Learned estimates of DFT results for materials that may not exist:

ML-r2SCAN run on Sc2AlIn6N9 (space group I4cm) finished: total (electronic + ionic) dielectric constant = 16.1